Surrogate-model predictions

1. tetragonal MoSi$_2$ (101)/tetragonal TiAl (101): ML-predicted r2SCAN+rVV10 separation work 3.4 J/m²
2. cubic PdSb$_2$ (111)/orthorhombic Ga (100): ML-predicted r2SCAN+rVV10 separation work 2.1 J/m²
3. hexagonal Sc$_5$Ge$_3$ (10-10)/tetragonal BaTe$_3$ (100): ML-predicted r2SCAN+rVV10 (remark: this method failed a lab check: work of separation) separation work 2.3 J/m²
4. Pm-3m ErMg(100) on I4/mmm Ba2ZnN2(001): ML-predicted r2SCAN+rVV10 (remark: this method failed a lab check: work of separation) separation work 1.7 J/m²